Formula & Symmetry & Case & Theory & Remark & Result \\
\hline
HgS & P3221 & interstitial H & an ML model of the study of a defect (r²SCAN+rVV10, against HSE06's band edges) & further charges may be stable & defect formation energy at mid-gap under the most favorable growth conditions 1.02 eV \\
Sr2CaWN4 & Fddd & - & ML-DFT (r2SCAN) & - & hole eff. mass 1.80 m_e \\
BeInPO4 & Pna21 & - & ML-DFT (r2SCAN) & - & shear modulus μ 30.2 GPa \\
amorphous H54C34Si6O6 at 1.895 g/cm³ & - & - & ML-r²SCAN+rVV10 & a learned potential made the glass & elastic modulus 78 GPa \\
K2MgBe2Se4 & P212121 & - & ML-r²SCAN and r²SCAN+rVV10 & - & optical dielectric constant 4.20 \\
ZrPdSi3 & I4mm & - & ML-DFT (r2SCAN) & - & room-temperature resistivity 29.0 micro-ohm cm \\
Ca2ScNbO6 & C2/m & - & ML-r²SCAN+U & - & bulk modulus K 168 GPa \\
In0.4375Al0.5625As0.4375P0.5625/In0.375Al0.1875Ga0.4375Sb, (001) orientation, at the in-plane lattice constant of In0.5Ga0.5As & - & - & ML-HSE06 + spin-orbit coupling & this method failed a lab check & barrier height for electrons going from In0.4375Al0.5625As0.4375P0.5625 to In0.375Al0.1875Ga0.4375Sb 0.06 eV \\
CdInAsS & R3m & Tm on Cd's site, in the growth that favours it most & ML-r²SCAN+rVV10 with HSE06 band edges & further charges may be stable & ΔHf (EF = E_VBM + Eg/2) 1.09 eV \\
LiInGeO4 & Pnma & - & ML-hybrid DFT (HSE06) & - & optical dielectric constant 3.24 \\
Cmcm Pd3Te2(010) on Pm-3m RbHgF3(100) & - & - & ML-r²SCAN+rVV10 with HSE06 band edges & this method failed a lab check & n-SBH 0.56 eV \\
Bi in Ta at 650 K & - & - & ML-DFT (r2SCAN) & - & segregation free energy at grain boundaries (ΔF_seg) -0.73 eV \\
amorphous GeO2–ZrO2–Al2O3 (49.5 mol% GeO2, 45.3 mol% ZrO2, 5.3 mol% Al2O3) & - & - & ML-r²SCAN+rVV10 & a learned potential made the glass & gravimetric density 4.66 g/cc \\
Cs4KNaBi2 & P-6m2 & - & ML-r²SCAN+rVV10 & - & hole eff. mass 2.69 m_e \\
WIr3 on InAs(110) & - & - & ML-DFT (r2SCAN) & - & interfacial energy 1.42 J/m² \\
GaSe2 & P21/c & - & ML-r²SCAN+rVV10 & - & shear modulus μ 12.6 GPa \\
Rb2Na4Be2O5 & P42/mnm & - & ML-DFT (r2SCAN) & - & hole eff. mass 9.6 m_e \\
Y6ScTe4 & Cmcm & - & ML-DFT (r2SCAN) & - & shear modulus μ 28.9 GPa \\
Eu2TaWO6 & Immm & - & ML-DFT (r2SCAN) & - & room-temperature resistivity 48 micro-ohm cm \\
NaIn2Ge & P4/mmm & (210)-oriented surface & ML-r²SCAN+rVV10 & - & work function φ 3.47 eV \\
CaMg2As2P4O18 & Amm2 & - & ML-DFT (r2SCAN) & - & enthalpy of formation -2.33 eV atom⁻¹ \\
La5BiTe4 & I4/m & (101)-oriented surface & ML-r²SCAN+rVV10 & - & γ_surf 0.84 J/m² \\
Sr2MgRh & R3m & - & ML-hybrid DFT (HSE06) & - & predicted Eg 0.00 eV \\
BaZn(SO4)2 & P21/c & - & ML-r²SCAN+U and HSE06 & - & εs 8.4 \\
BaSrNb2V2O12 & P-1 & - & ML-DFT (r2SCAN) & - & enthalpy of formation -3.00 eV atom⁻¹ \\
Si with a Si0.5Zr0.5O1.45N0.36 overlayer & - & - & ML-r²SCAN with hybrid band edges & a learned potential made the glass; this method failed a lab check & electron injection barrier 1.34 eV \\
4H SiC(10-10) covered by hexagonal AlN(10-10) & - & - & ML-r²SCAN+rVV10 with HSE06 band edges & - & barrier height for holes going from AlN to SiC -1.47 eV \\
Tl2Te3 & Imm2 & - & ML-r²SCAN and r²SCAN+rVV10 & - & εs 45.6 \\
amorphous As6Sb28Te36Se30 (at.%) & - & - & ML-r²SCAN+rVV10 & a learned potential made the glass & gravimetric density 5.50 g/cc \\
C2H3MnN9O & P21/c & for T = 300 K & ML-DFT (r2SCAN) & - & monoisotopic lattice thermal conductivity 2.27 W/m-K \\
amorphous Al38Hf33Ta29 oxide & - & - & ML-r²SCAN+rVV10 & a learned potential made the glass & elastic modulus 131 GPa \\
tetragonal PbTiO3(100) covered by tetragonal HgCdTe2(001) [zincblende (100)] & - & - & ML-r²SCAN+rVV10 with HSE06 band edges & - & barrier height for holes going from HgCdTe2 to PbTiO3 1.23 eV \\